Output of a DFT surrogate for possibly hypothetical materials:

compound  space group  theory  result
trigonal Rb2In4O7  #162  ML-r2SCAN shifted to the HSE06 gap  long-wavelength refractive-index anisotropy 0.05
junction between Ga0.625Al0.375As and GaSb0.6875As0.3125, pseudomorphic on GaAs(001)  -  ML-HSE06+SOC  estimated band gap of GaAs0.3125Sb0.6875 0.7 eV
monoclinic LiZnO2  #14  ML-r2SCAN+U  Young modulus 99 GPa
cubic Mn4AuS8  #216  ML-r²SCAN  mean interband ε″ (800–2500 nm) 14